Estimates from a network trained on simulations for known or invented materials (not calculations).

With ML-r²SCAN, we obtain for MgCo7Ni7Mo in P1, triclinic (remark: probably metallic, and in good metals electrons carry most of the heat) a minimum lattice thermal conductivity of 1.35 W/(m·K).